Surrogate-model predictions

| crystal | method | remark | ideal work of separation (W_sep) [J/m²] |
|---|---|---|---|
| Bi2O2Se (103)/cubic SrZrO3 (110) | estimated r2SCAN+rVV10 | - | 1.3 |
| cubic GeTe (111)/cubic CdSe (111)A | estimated r2SCAN+rVV10 | - | 0.62 |
| Er (0001)/RbPrSe2 (10-14) | estimated r2SCAN+rVV10 | this method failed a lab check: work of separation | 1.09 |
| Pna21 ZnCl2(010) on I-42d CdSnP2(101) | estimated r2SCAN+rVV10 | - | 0.7 |
| Pm-3m YbIn(100) on Pnma MoO3(100) | estimated r2SCAN+rVV10 | this method failed a lab check: work of separation | 3.96 |
| AgInO2 (01-12)/Si2CN4 (100) | estimated r2SCAN+rVV10 | - | 1.37 |
| Pm-3m YbIn(100) on P-31m Ta2N(0001) | estimated r2SCAN+rVV10 | - | 3.25 |
| Os (10-10)/Y2C (10-14) | estimated r2SCAN+rVV10 | - | 3.45 |
| ZnAl2O4 (110)/BiFeO3 (11-20) | estimated r2SCAN+rVV10 | - | 3.39 |
| Fd-3m Ge(110) on R-3m SmSI(0001) | estimated r2SCAN+rVV10 | - | 0.22 |
| P4/mbm YB4(110) on I4/mmm Pt2Si(101) | estimated r2SCAN+rVV10 | - | 3.22 |
| Nb (100)/ScAl3 (100) | estimated r2SCAN+rVV10 | - | 3.6 |